Formula; Space group; System; Functional; Work function Φ [eV]
Pt2Co; I4/mmm, tetragonal; (001) surface plane; ML-DFT (r2SCAN); 5.3